Machine-learning estimates, not calculations

AgMg(110) on Li2O(111) (antifluorite structure) by ML-r2SCAN+rVV10 (remark: this method failed a lab check: a work of adhesion's change between two substrates) => interfacial cleavage energy 0.55 J/m2
KCl (001) covered by Nb (110) by ML-r2SCAN+rVV10 (remark: this method failed a lab check: a work of adhesion's change between two substrates) => interfacial cleavage energy 0.41 J/m2
hexagonal Os (0001) on a cubic Cs<sub>2</sub>TeCl<sub>6</sub> (110) substrate by ML-r2SCAN+rVV10 (remark: this method failed a lab check: work of separation) => work of separation (WoS) 0.46 J/m2
orthorhombic TiSi (110) on a tetragonal Zr<sub>3</sub>GeO<sub>8</sub> (001) substrate by ML-r2SCAN+rVV10 (remark: this method failed a lab check: work of separation) => work of separation (WoS) 1.63 J/m2
cubic Ir<sub>3</sub>Ge<sub>7</sub> (100) on an orthorhombic Ba<sub>2</sub>PdF<sub>6</sub> (100) substrate by ML-r2SCAN+rVV10 (remark: this method failed a lab check: work of separation) => work of separation (WoS) 0.92 J/m2
Pm-3m TiRe(100) on Pm-3m Na3OCl(100) by ML-r2SCAN+rVV10 (remark: this method failed a lab check: work of separation) => work of separation (WoS) 2.23 J/m2
rhombohedral KNO<sub>3</sub> (11-20) on an orthorhombic ZnGeN<sub>2</sub> (100) substrate by ML-r2SCAN+rVV10 => work of separation (WoS) 0.64 J/m2
P-62m CaAgAs(10-10) on R-3m Sb2Te2Se(0001) by ML-r2SCAN+rVV10 => work of separation (WoS) 0.72 J/m2
cubic TiIr<sub>3</sub> (110) on a trigonal PtSe<sub>2</sub> (0001) substrate by ML-r2SCAN+rVV10 => work of separation (WoS) 1.94 J/m2
cubic C (110) on an orthorhombic K<sub>2</sub>Se<sub>3</sub> (100) substrate by ML-r2SCAN+rVV10 => work of separation (WoS) 1.35 J/m2
monoclinic NbSb<sub>2</sub> (20-1) on a triclinic CaGe<sub>2</sub>O<sub>5</sub> (10-1) substrate by ML-r2SCAN+rVV10 (remark: this method failed a lab check: work of separation) => work of separation (WoS) 0.92 J/m2
Pd<sub>2</sub>Si (10−11) covered by Sr (111) by ML-r2SCAN+rVV10 (remark: this method has passed no lab check, and failed one on pairs that react) => interfacial cleavage energy 2.25 J/m2
R-3m Bi3Se4(0001) on Fm-3m ZrO2(111) by ML-r2SCAN+rVV10 (remark: this method failed a lab check: work of separation) => work of separation (WoS) 0.28 J/m2
tetragonal Mo<sub>2</sub>N (001) on a cubic Na (110) substrate by ML-r2SCAN+rVV10 => work of separation (WoS) 1.21 J/m2
P213 CoSi(100) on P63/mmc AuSn(0001) by ML-r2SCAN+rVV10 => work of separation (WoS) 2.35 J/m2
I41/amd YSi2(101) on Pnma BaH2(100) by ML-r2SCAN+rVV10 (remark: this method failed a lab check: work of separation) => work of separation (WoS) 1.22 J/m2